ML estimates for real and hypothetical materials (not first-principles results):

ML-r2SCAN run on Rb2CaP2O6 (Cmme, No. 67) (remark: without LO-TO splitting) finished: highest zone-center phonon = 1119 cm⁻¹
ML-r2SCAN run on Mn4N3 (C2/c, No. 15) finished: estimated band gap = 0.00 eV
ML-r²SCAN+rVV10 run on HfSe3(001) on a Ni3Sn4(100) substrate (remark: this method failed a lab check) finished: work of separation = 1.27 J/m²
ML-r2SCAN run on BaMgSbCl (Cm, No. 8) finished: shear modulus = 16.8 GPa
ML-HSE06 + SOC run on In0.5625Al0.4375Sb/CdTe on CdTe(001) (remark: this method failed a lab check) finished: electron barrier from the first layer into the second = -0.05 eV
ML-r2SCAN run on crystalline Zr3Sc on amorphous Al2O3 with 7 O/nm² between them (remark: a learned potential made the glass) finished: unrelaxed work of separation = 2.48 J/m²
ML-PBEsol run on LiV6Cu7 (C2/m, No. 12) finished: phonon-limited resistivity at 300 K = 45.8 μΩ cm
ML-r²SCAN with HSE06 band edges run on BaCaIn2O5 (Cm, No. 8), nitrogen substitutional on oxygen (remark: further charges may be stable) finished: transition level above valence band (0/-1) = 1.38 eV